Estimated by a model fitted to DFT

{"formula": "monoclinic ZrO2", "sg": "P21/c", "case": "Ba on Zr's site next to In on Zr's site", "xc": "surrogate HSE06", "E_bind for neutral defects (isolated defects minus complex) [eV]": 1.06}
{"formula": "HfO2", "sg": "Pca21", "case": "Si on O's site next to interstitial Li", "xc": "ML-HSE06", "E_bind for Fermi energy at mid-gap (isolated defects minus complex) [eV]": 0.51}